ML estimates (not simulated directly)

| crystal | method | remark | work of separation W_sep [J/m^2] |
|---|---|---|---|
| film of Sr(111) on N-terminated ε-Fe2N-structured Ta2N(11−21) | ML-r²SCAN+rVV10 | this method failed a lab check | 1.67 |
| Na(110) on ZnWO4(010) (wolframite structure) | ML-r²SCAN+rVV10 | this method failed a lab check | 0.86 |
| film of Os(0001) on C40-structured TaSi2(0001) | ML-r²SCAN+rVV10 | this method failed a lab check | 5.53 |
| film of RuAl(110) on TiSi-terminated Mn5Si3-structured Ti5Si3(10−11) | ML-r²SCAN+rVV10 | this method failed a lab check | 3.92 |
| Mo(110) on HfN(001) (rock salt structure) | ML-r²SCAN+rVV10 | this method failed a lab check | 3.59 |
| film of Pb(111) on O-terminated delafossite-structured PtCoO2(0001) | ML-r²SCAN+rVV10 | this method failed a lab check | 2.15 |
| film of K(110) on α-MoB-structured MoB(112) | ML-r²SCAN+rVV10 | this method failed a lab check | 1.16 |
| film of Zn(0001) on TiO2-terminated cubic perovskite-structured BaTiO3(001) | ML-r²SCAN+rVV10 | this method failed a lab check | 0.76 |
| Rh(001) on W-ended W2B(001) (CuAl2 structure) | ML-r²SCAN+rVV10 | this method failed a lab check | 6.38 |
| film of Ba(110) on rock salt-structured BaO(001) | ML-r²SCAN+rVV10 | this method failed a lab check | 0.51 |
| film of Ir(111) on Si-terminated caesium chloride-structured RuSi(111) | ML-r²SCAN+rVV10 | this method failed a lab check | 3.91 |
| Rh(111) on MgTiO3(0001) (ilmenite structure) | ML-r²SCAN+rVV10 | this method failed a lab check | 0.97 |